Estimates, from a fitted model

ML-estimated highest phonon frequency [cm⁻¹]
calcium scandium zinc oxide (Ca$_{2}$ScZnO$_{5}$): 716
Na2Mn3MgO8: 691
calcium cadmium cobalt oxide (Ca$_{2}$Cd$_{2}$Co$_{12}$O$_{22}$): 683
Cs6CoAg2Bi2Br16: 194
BaMgS$_{2}$O$_{8}$: 1227
Na$_{8}$Se$_{2}$C$_{16}$N$_{2}$O$_{2}$: 2217
Na$_{0.98}$O$_{0.02}$SeCN: 2186
iron cobalt oxide (FeCoO$_{2}$): 549